Estimated by a model fitted to DFT

rutile TiO2 (P42/mnm), Nb on Ti's site next to interstitial Ni by surrogate HSE => association energy (Fermi level in the middle of the gap, energy released on pairing) -0.05 eV
m-HfO2, C_O-Ag_Hf pair by ML-predicted HSE (remark: shallow levels aren't counted) => (0/1+) thermodynamic transition level above the valence band edge 3.36 eV
4H-SiC (P63mc), vacancy of Si next to interstitial Cr by ML-predicted HSE => association energy (neutral pair from neutral constituents, energy released on pairing) 5.35 eV
rutile SnO2 (P42/mnm), Re on Sn's site next to a vacancy of O by ML-HSE => association energy ((Re_Sn–Va_O)•••• from Re_Sn•• + Va_O••, energy released on pairing) -1.31 eV
ZnTe (F-43m), Zr migration by the interstitial mechanism, zinc-blende, charge +1 by ML-predicted HSE => migration barrier 1.69 eV
h-BN, vanadium interstitial defect next to a vacant N site by ML-predicted HSE => association energy ((Va_N–vanadium_i)× from Va_N× + vanadium_i×, energy released on pairing) 4.05 eV
wurtzite GaN, Na_Ga-Ge_Ga pair by ML-HSE => association energy ((Ge_Ga–Na_Ga)′ from Ge_Ga• + Na_Ga′′, energy released on pairing) 1.02 eV
cubic Sc2O3 (Ia-3), C on O's site next to Ge on Sc's site by surrogate HSE (remark: shallow levels aren't counted) => (1-/1+) thermodynamic transition level above the valence band edge 3.13 eV